{"compound": "Ag3Hf6Pt2S12Se4", "space_group": "#162", "method": "ML-r2SCAN+rVV10", "bulk modulus −V(∂P/∂V) [GPa]": 48}
{"compound": "MoNb2Ru4Si4", "space_group": "#127", "method": "ML-r²SCAN", "bulk modulus −V(∂P/∂V) [GPa]": 251}
{"compound": "intermetallic La12Ni6In", "space_group": "#204", "method": "ML-r²SCAN", "bulk modulus −V(∂P/∂V) [GPa]": 39}
{"compound": "Sr2SeNbO6", "space_group": "P21/c", "method": "ML-r²SCAN", "bulk modulus −V(∂P/∂V) [GPa]": 121}
{"compound": "ordered WSe0.5S1.5", "space_group": "#29", "method": "ML-r2SCAN+rVV10", "bulk modulus −V(∂P/∂V) [GPa]": 43}
{"compound": "O19P5Ti3Tl", "space_group": "#8", "method": "ML-r²SCAN", "bulk modulus −V(∂P/∂V) [GPa]": 71}
{"compound": "intermetallic Sc2Ir4GaZn", "space_group": "#38", "method": "ML-r²SCAN", "bulk modulus −V(∂P/∂V) [GPa]": 194}
{"compound": "SrRuPdGe2 (strontium ruthenium palladium germanide)", "space_group": "#119", "method": "ML-r²SCAN", "bulk modulus −V(∂P/∂V) [GPa]": 84}
{"compound": "Mo2CoPt", "space_group": "Pmm2", "method": "ML-r²SCAN", "bulk modulus −V(∂P/∂V) [GPa]": 261}
{"compound": "La3IrO", "space_group": "Pnma", "method": "ML-r²SCAN", "bulk modulus −V(∂P/∂V) [GPa]": 72}
{"compound": "BiSc6Si2", "space_group": "#71", "method": "ML-r²SCAN", "bulk modulus −V(∂P/∂V) [GPa]": 78}
{"compound": "CaCo4Sn2Ge4 (calcium cobalt tin germanide)", "space_group": "#121", "method": "ML-r²SCAN", "bulk modulus −V(∂P/∂V) [GPa]": 122}